orthorhombic Cu5RhSn2TiY3 (#74)
functional: ML-r2SCAN
wavelength of the reflectance dip: 464 nm

hexagonal Cu3Ga3Mg (#176)
functional: ML-r2SCAN
wavelength of the reflectance dip: 654 nm

La2MgPd2 (Immm)
functional: ML-r2SCAN
wavelength of the reflectance dip: 423 nm

orthorhombic BiLiRuSc (#47)
functional: ML-r2SCAN
wavelength of the reflectance dip: 477 nm

tetragonal Mo3TiV4 (#109)
functional: ML-r2SCAN
wavelength of the reflectance dip: 410 nm

orthorhombic CoGe9Nb12Ni6 (#47)
functional: ML-r2SCAN
wavelength of the reflectance dip: 468 nm

Y2Ni3Zn2 (R-3m)
functional: ML-r2SCAN
wavelength of the reflectance dip: 439 nm

rhombohedral Ba2BiRhZn6 (#166)
functional: ML-r2SCAN
wavelength of the reflectance dip: 566 nm

La5Mg2Sn (I4/mmm)
functional: ML-r2SCAN
wavelength of the reflectance dip: 499 nm

orthorhombic PPdSb2 (#25)
functional: ML-r2SCAN
wavelength of the reflectance dip: 586 nm

rhombohedral Pd2SiZn (#166)
functional: ML-r2SCAN
wavelength of the reflectance dip: 477 nm

tetragonal Li3NaNi8Y12 (#123)
functional: ML-r2SCAN
wavelength of the reflectance dip: 489 nm

cubic Ca3In4Rh4 (#217)
functional: ML-r2SCAN
wavelength of the reflectance dip: 477 nm

tetragonal Co7Ga14K7Pt17Zn7 (#129)
functional: ML-r2SCAN+rVV10
wavelength of the reflectance dip: 492 nm

PtAlO2 (R-3m)
functional: ML-r2SCAN
wavelength of the reflectance dip: 527 nm

V5RuGe2 (P-4m2)
functional: ML-r2SCAN
wavelength of the reflectance dip: 472 nm

LaPd2SnAs (P4/nmm)
functional: ML-r2SCAN
wavelength of the reflectance dip: 500 nm

Sr2CuMn3 (P63/mmc)
functional: ML-r2SCAN
wavelength of the reflectance dip: 475 nm

rhombohedral Ca4MgSb3 (#166)
functional: ML-r2SCAN
wavelength of the reflectance dip: 611 nm

tetragonal Ag2Au10CrPtZn10 (#123)
functional: ML-r2SCAN
wavelength of the reflectance dip: 463 nm

tetragonal BaScSr2 (#99)
functional: ML-r2SCAN
wavelength of the reflectance dip: 474 nm

tetragonal IrNi4Zn5 (#123)
functional: ML-r2SCAN
wavelength of the reflectance dip: 411 nm

trigonal AgAl2Hf2Pd3 (#162)
functional: ML-r2SCAN
wavelength of the reflectance dip: 564 nm

monoclinic BaLu2Sb4Y (#10)
functional: ML-r2SCAN+rVV10
wavelength of the reflectance dip: 475 nm

tetragonal Cd4Se5Y (#139)
functional: ML-r2SCAN
wavelength of the reflectance dip: 671 nm

trigonal CuPt2Te6 (#162)
functional: ML-r2SCAN
wavelength of the reflectance dip: 609 nm

monoclinic Mn2O4Ru (#12)
functional: ML-r2SCAN
wavelength of the reflectance dip: 525 nm

cubic GeRaRh (#198)
functional: ML-r2SCAN+rVV10
wavelength of the reflectance dip: 503 nm

rhombohedral BaCa8Sr3 (#160)
functional: ML-r2SCAN
wavelength of the reflectance dip: 480 nm

tetragonal Ba2CaGe4In3 (#115)
functional: ML-r2SCAN
wavelength of the reflectance dip: 599 nm

orthorhombic AuCuRhZn (#47)
functional: ML-r2SCAN
wavelength of the reflectance dip: 508 nm

monoclinic Pt4Sc2SrY (#6)
functional: ML-r2SCAN+rVV10
wavelength of the reflectance dip: 480 nm